Q: What does ML-DFT (r2SCAN) give for a (210)-oriented surface of osmium dioxide (space group P4_2/mnm)?
A: The γ_surf is 1.8 J m-2.

Q: What does ML-RPBE give for a (111)-oriented surface of Pt5CuGaZn9Zr (space group P4/mmm)?
A: The γ_surf is 1.1 J m-2.

Q: What does ML-DFT (r2SCAN) give for a (321)-oriented surface of IrPtV6 (space group Pm-3)?
A: The γ_surf is 3.1 J m-2.

Task: estimate the ML-DFT (r2SCAN) result for a (211)-oriented surface of Li4TeO (space group I4_1/a).
Answer: γ_surf 0.5 J m-2